Machine-learning estimates, not calculations

compound & space group & system & method & result \\
\hline
monoclinic HfO2 & - & N atom occupying an O lattice site complexed with a Br atom occupying an O lattice site & estimated hybrid DFT (HSE06) & binding energy E_b (energy cost of separating the pair) for neutral defects 4.11 eV \\
diamond cubic Si & Fd-3m & Ni interstitial complexed with a substitutional Au atom & estimated hybrid DFT (HSE06) & binding energy E_b (energy cost of separating the pair) for Au_Si^{-} + Ni_i^{0} → (Au_Si-Ni_i)^{-} 0.71 eV \\
zinc-blende GaSb & F-43m & B atom occupying a Ga lattice site complexed with an Al atom occupying a Ga lattice site & ML-predicted hybrid DFT (HSE06) & binding energy E_b (energy cost of separating the pair) for neutral defects 0 eV \\
2H-WSe2 & - & H interstitial complexed with a F atom occupying a Se lattice site & surrogate hybrid DFT (HSE06) & binding energy E_b (energy cost of separating the pair) for F_Se^{0} + H_i^{+} → (F_Se-H_i)^{+} 0.36 eV \\
hexagonal La2O3 & - & Na interstitial complexed with a P atom occupying a La lattice site & ML-hybrid DFT (HSE06) & binding energy E_b (energy cost of separating the pair) for neutral defects 0.95 eV \\
alpha-GaN & - & O atom occupying a N lattice site complexed with a Cu atom occupying a Ga lattice site & ML-hybrid DFT (HSE06) & binding energy E_b (energy cost of separating the pair) for neutral defects 3.51 eV \\
beta-Si3N4 & P63/m & Sc on Si's site next to a vacancy of Si & surrogate hybrid DFT (HSE06) & binding energy E_b (energy cost of separating the pair) for Sc_Si^{0} + V_Si^{0} → (Sc_Si-V_Si)^{0} 1.75 eV \\
wurtzite ZnO & - & F interstitial complexed with a Na atom occupying a Zn lattice site & ML-estimated hybrid DFT (HSE06) & binding energy E_b (energy cost of separating the pair) for Na_Zn^{-} + F_i^{+} → (Na_Zn-F_i)^{0} 1.14 eV \\
4H-SiC & P63mc & H interstitial complexed with a Sb atom occupying a Si lattice site & ML-predicted hybrid DFT (HSE06) & binding energy E_b (energy cost of separating the pair) for E_F at the CBM 0.66 eV \\
diamond-cubic Ge & - & vanadium interstitial complexed with a substitutional Sb atom & surrogate hybrid DFT (HSE06) & binding energy E_b (energy cost of separating the pair) for E_F at the CBM 0.28 eV \\
cubic Y2O3 & - & Sb atom occupying an Y lattice site complexed with a Sb atom occupying an Y lattice site & ML-estimated hybrid DFT (HSE06) & binding energy E_b (energy cost of separating the pair) for Sb_Y^{2+} + Sb_Y^{2+} → (Sb_Y-Sb_Y)^{4+} -0.74 eV \\
wurtzite AlN & - & Zn atom occupying an Al lattice site complexed with a P atom occupying an Al lattice site & ML-predicted hybrid DFT (HSE06) & binding energy E_b (energy cost of separating the pair) for P_Al^{2-} + Zn_Al^{-} → (P_Al-Zn_Al)^{3-} -0.63 eV \\
bixbyite In2O3 & - & Ge atom occupying an In lattice site complexed with a Cl atom occupying an O lattice site & ML-predicted hybrid DFT (HSE06) & binding energy E_b (energy cost of separating the pair) for neutral defects -0.34 eV \\
zinc-blende GaP & - & K interstitial complexed with an As atom occupying a Ga lattice site & ML-predicted hybrid DFT (HSE06) & binding energy E_b (energy cost of separating the pair) for As_Ga^{0} + K_i^{+} + 2 e⁻ → (As_Ga-K_i)^{-} 0.44 eV \\
periclase (MgO) & - & H interstitial complexed with a Cu atom occupying a Mg lattice site & surrogate hybrid DFT (HSE06) & binding energy E_b (energy cost of separating the pair) for E_F at the VBM -0.13 eV \\
BN & F-43m & F interstitial complexed with a Si atom occupying a B lattice site & estimated hybrid DFT (HSE06) & binding energy E_b (energy cost of separating the pair) for Si_B^{+} + F_i^{+} → (Si_B-F_i)^{2+} -0.55 eV \\